* Mo₂BiNaO₈ (space group C2/c, no. 15): ML-DFT-r2SCAN F_vib including zero-point energy at 100 K 61.9 meV/atom
* ordered Ba₅ZnBi₃As₀.₅P₀.₅ (space group P2₁/c, no. 14): ML-r2SCAN+rVV10 F_vib including zero-point energy at 100 K 3.3 meV/atom
* Mo₂CuMg₃O₈ (space group P4₁22, no. 91): ML-r2SCAN+U F_vib including zero-point energy at 100 K 68.2 meV/atom
* Ca4GaRuO8 (space group Cmmm): ML-DFT-r2SCAN F_vib including zero-point energy at 100 K 59.1 meV/atom
* Sn₂Sr₆NF (space group Fm-3m, no. 225): ML-r2SCAN+rVV10 F_vib including zero-point energy at 100 K 18.5 meV/atom
* ZnCr5S8 (space group I-4m2): ML-DFT-r2SCAN F_vib including zero-point energy at 100 K 43.9 meV/atom
* Sm₄Ba₃O₉ (space group R3, no. 146): ML-DFT-r2SCAN F_vib including zero-point energy at 100 K 39.8 meV/atom
* AlScYRbAs₄O₁₅ (space group P2/m, no. 10): ML-DFT-r2SCAN F_vib including zero-point energy at 100 K 73.4 meV/atom
* SnPbTl₂F₆ (space group P1, no. 1): ML-DFT-r2SCAN F_vib including zero-point energy at 100 K 20.0 meV/atom
* SrP (space group Pbca, no. 61): ML-r2SCAN+rVV10 F_vib including zero-point energy at 100 K 27.4 meV/atom
* RbMoO3 (space group Pm-3m): ML-DFT-r2SCAN F_vib including zero-point energy at 100 K 57.6 meV/atom
* Au₇Ru₄Ga₃V₈Mn₇ (space group Ibam, no. 72): ML-DFT-r2SCAN F_vib including zero-point energy at 100 K 26.3 meV/atom